A fitted model's guesses for materials that may not exist (not first-principles results).

[ML-r²SCAN] NbYPd4Si4 (space group P4/mmm, no. 123): reflectance (633 nm) = 52.5 %